Machine-learning estimates, not calculations

tetragonal FePd(001)/cubic ThTe(111) interface by ML-predicted r²SCAN+rVV10 => work of separation 3.3 J/m²
hexagonal MnSb(10-10)/orthorhombic CoGe₂(110) interface by ML-predicted r²SCAN+rVV10 => work of separation 2.1 J/m²
tetragonal BaHfN₂(001)/tetragonal HfSiO₄(110) interface by ML-predicted r²SCAN+rVV10 => work of separation 0.6 J/m²
Pnma NiSi(011) on P4/nmm LaSF(101) by ML-predicted r²SCAN+rVV10 (remark: this method failed a lab check: work of separation) => work of separation 1.1 J/m²
tetragonal Gd₂BiO₂(101)/cubic YRh₂(100) interface by ML-predicted r²SCAN+rVV10 => work of separation 2.3 J/m²
P4/mmm NbRu(101) on P-6m2 WC(10-11) by ML-predicted r²SCAN+rVV10 => work of separation 4.8 J/m²
C2/m NbSb2(20-1) on P63/mmc Hf(0001) by ML-predicted r²SCAN+rVV10 => work of separation 3 J/m²
hexagonal RhTe(10-10)/hexagonal Pd₂Si(10-10) interface by ML-predicted r²SCAN+rVV10 => work of separation 1.7 J/m²
tetragonal HfH₂(101)/orthorhombic Bi₂MoO₆(100) interface by ML-predicted r²SCAN+rVV10 (remark: this method failed a lab check: work of separation) => work of separation 1.4 J/m²
TaN(10-10) (P-6m2)/orthorhombic YGe₃(010) interface by ML-predicted r²SCAN+rVV10 => work of separation 2.6 J/m²
orthorhombic Ca₃VN₃(001)/cubic Na₂O(110) interface by ML-predicted r²SCAN+rVV10 => work of separation 1.2 J/m²
tetragonal CuAl₂(101)/tetragonal RbAlF₄(100) interface by ML-predicted r²SCAN+rVV10 (remark: this method failed a lab check: work of separation) => work of separation 0.5 J/m²
tetragonal Nb₄O₅(100)/cubic HoRh(110) interface by ML-predicted r²SCAN+rVV10 => work of separation 3.5 J/m²
Im-3m Li(110) on Pm-3m TmAu(110) by ML-predicted r²SCAN+rVV10 => work of separation 1.6 J/m²
F-43m BAs(100) on Fmmm Cs2P3(001) by ML-predicted r²SCAN+rVV10 => work of separation 0.5 J/m²
cubic ZrC(100)/monoclinic ScTaO₄(11-1) interface by ML-predicted r²SCAN+rVV10 (remark: this method failed a lab check: work of separation) => work of separation 1.4 J/m²